Machine-learning estimates, not calculations

Calculations on Si diffusing interstitially in hexagonal molybdenum disulfide in P6<sub>3</sub>/mmc, No. 194 (bulk 2H, -2 charge state) with surrogate r²SCAN yield a migration barrier of 1.1 eV.